Estimates for ideal, clean interfaces

I-4 Cu2ZnSnS4(001) on Fd-3m Si(100) by ML-r²SCAN+rVV10 → work of separation W_sep 1.93 J m-2
P4/mbm Hf3Si2(110) on Cmcm MgTi2O5(001) by ML-r²SCAN+rVV10 (remark: this method failed a lab check: work of separation) → work of separation W_sep 3.1 J m-2
Fm-3m PtIn2(110) on P-4m2 AlInP2(112) [zincblende (110)] by ML-r²SCAN+rVV10 (remark: this method failed a lab check: work of separation) → work of separation W_sep 1.2 J m-2
P-62m Pt2Ge(10-11) on Fm-3m BaSe(100) by ML-r²SCAN+rVV10 (remark: this method failed a lab check: work of separation) → work of separation W_sep 1.18 J m-2
Pmmn TaNi3(010) on Cmc21 Mg2PN3(100) by ML-r²SCAN+rVV10 (remark: this method failed a lab check: work of separation) → work of separation W_sep 2.31 J m-2
Pm-3m HfIr3(100) on P21/c As2S3(010) by ML-r²SCAN+rVV10 (remark: this method failed a lab check: work of separation) → work of separation W_sep 2.75 J m-2
P6/mmm MgB2(10-10) on Pn-3m Cu2O(111) by ML-r²SCAN+rVV10 (remark: this method failed a lab check: work of separation) → work of separation W_sep 2.74 J m-2
Y(0001) bonded to BeO(11−20) (wurtzite type) by ML-r²SCAN+rVV10 (remark: this method failed a lab check: a work of adhesion's change between two substrates) → work of separation W_sep 1.2 J m-2
Pm-3m ZrIr3(111) on P6422 TaSi2(0001) by ML-r²SCAN+rVV10 → work of separation W_sep 5.31 J m-2
Im-3m Nb(110) on Pnnm CrB4(001) by ML-r²SCAN+rVV10 → work of separation W_sep 4.92 J m-2
Fm-3m Ir(100) on Pm-3m SrHg(110) by ML-r²SCAN+rVV10 → work of separation W_sep 3.27 J m-2
R-3m CdCN2(01-12) on P43212 ZnP2(001) by ML-r²SCAN+rVV10 → work of separation W_sep 0.67 J m-2